# A fitted model's guesses for real and hypothetical materials

[ML-r2SCAN+rVV10 with HSE06 band edges] Ca4Al6O13(100) [I-43m] covered by InGaO3(0001) [P63/mmc]: valence offset (film less substrate) = -0.9 eV
[ML-DD-RSH-CAM] KNaSnF6 in Pna21, #33, Na vacancy (remark: further charges may be stable): transition level above valence band (+1/0) = 2.8 eV
[ML-r2SCAN] antimony in P4/mmm, #123: resistivity at 300 K = 12 μΩ cm
[an ML model of the study of a defect (r2SCAN, against HSE06's band edges)] GaAl7O12 in R-3, Bi on Ga's site (remark: further charges may be stable): defect's formation energy in mid-gap, under the growth that favours it = 3.7 eV
[ML-HSE06] AcAlSnP3O3 in P213, #198: predicted band gap = 1.4 eV
[ML-r2SCAN+rVV10] Mg(0001)/ML PdSe2 junction: unrelaxed work of separation = 3.4 J/m²
[ML-r2SCAN] V4GaCu in P4/mmm, #123: predicted band gap = 0.0 eV
[ML-r2SCAN] Cr4CuSnTe2S6 in F-43m, #216 (remark: without LO-TO splitting): highest zone-center phonon frequency = 350 cm⁻¹
[ML-r2SCAN+rVV10 with HSE06 band edges] Pm-3m FeCo(110) on P42/nmc ZrO2(001), fit 3 (remark: this method failed a lab check): electron barrier = 1.3 eV
[ML-r2SCAN with hybrid band edges] a-Zn0.9Hf0.1O1.1 on top of Si (remark: a learned potential made the glass; this method failed a lab check): electron barrier = -0.7 eV
[ML-r2SCAN] Ac2SiO4Se in Pbcm, #57: electronic permittivity = 4.5
[ML-r2SCAN+rVV10] Fm-3m Pt(110) on P42/mnm GeO2(100) (remark: this method failed a lab check): work of separation = 0.9 J/m²
[ML-r2SCAN] Li6O2(O2) in P3112: hole mass = 4 m_e
[ML-HSE06] InSb2Se4F(100) slab in C2/m, #12, from the bulk band edges: ionization potential = 5.8 eV
[ML-r2SCAN+rVV10 with HSE06 band edges] Sr3AlAs3 in Cmce, interstitial Sr, in the growth that favours it most (remark: further charges may be stable): formation energy with Fermi level in mid gap = 2.7 eV
[ML-r2SCAN with HSE06's shift] glassy Al2O3-ZrO2-Ga2O3-ZnO (molar ratio 28.7:39.2:11.2:21) (remark: a learned potential made the glass; this method failed a lab check): predicted Tauc gap = 5.1 eV
[ML-r2SCAN+U] NiMo2O7 in C2, #5: hole mass = 5 m_e
[ML-r2SCAN+rVV10] glassy WO3-SiO2 (molar ratio 68:32) (remark: a learned potential made the glass): density = 4.5 g/cm³
[ML-HSE06] P2NHF4 in P21/c, (010) surface, from the bulk band edges: ionization potential = 7.4 eV
[ML-r2SCAN] platinum, dilute limit of Ag doping: heat of solution from its element = 0.1 eV
[ML-r2SCAN] Sr3Fe12B18WO45(010) slab in P21/c, #14: surface energy = 0.8 J/m²
[ML-r2SCAN] TaSi2 on c-BN(110): interface energy = 4.0 J/m²
[ML-r2SCAN with HSE06's shift] amorphous Si56B40Lu4 oxynitride with 64% N (remark: a learned potential made the glass; this method failed a lab check): predicted Tauc gap = 4.6 eV
[ML-r2SCAN] glassy SiO2-Nb2O5-ZnO (molar ratio 66.7:11.1:22.2) (remark: a learned potential made the glass): static dielectric constant = 7.0
[ML-r2SCAN] OsFeAu2 in P4/mmm, #123: formation energy = 0.2 eV per atom
[ML-r2SCAN with HSE06 band edges] Ga3AlN4 in Cm, Si on Al's site (remark: further charges may be stable): transition level above valence band (+1/0) = 3.7 eV
[ML-r2SCAN] glassy HfO2-Nb2O5-Ta2O5-ZrO2 (molar ratio 56.8:16.1:12.9:14.2) (remark: a learned potential made the glass): static dielectric constant = 20
[ML-r2SCAN] ErHgK in P63mc, #186: formation energy = -0.2 eV per atom
[ML-r2SCAN+U] Sr3ZnNiO6 in P-421m, #113: mean electron effective mass = 3 electron masses
[ML-r2SCAN+rVV10] Fe3BiS6 in P21/m, #11: predicted band gap = 0.3 eV
[ML-r2SCAN+rVV10 with HSE06 band edges] I41/amd TiO2(112) on Cmc21 Zn2PN3(100): valence offset (film less substrate) = -1.8 eV
[ML-r2SCAN] Ta2Se on AlAs(001): interface energy = 0.4 J/m²